A fitted model's guesses for materials that may not exist

ML-DFT-r2SCAN predicts that AlMo₂C₂ (aluminum molybdenum carbide) in R-3m has a ΔEf of -0.06 eV/atom.
ML-r²SCAN+rVV10 predicts that K₂PtS₄ (potassium platinum sulfide) in Pbca has a ΔEf of -0.82 eV/atom.
ML-DFT-r2SCAN predicts that intermetallic PaIr₂Sn in P6₃/mmc has a ΔEf of -0.70 eV/atom.
ML-DFT-r2SCAN predicts that intermetallic Ac₂Th₆GaPd₇ in Cm has a ΔEf of -0.74 eV/atom.
ML-DFT-r2SCAN predicts that GeS₈Se₈V₁₁ in P6₃/mmc has a ΔEf of -1.00 eV/atom.
ML-r²SCANh predicts that Be₅TiN₄ (beryllium titanium nitride) in P6₃/mmc has a ΔEf of -1.24 eV/atom.
ML-r²SCAN+U predicts that O₂₇Pu₂Rb₁₀Sc₆Ti₃ in C2/c has a ΔEf of -2.91 eV/atom.
ML-r²SCAN+rVV10 predicts that C10H20N2O3 in P1 has a ΔEf of -0.33 eV/atom.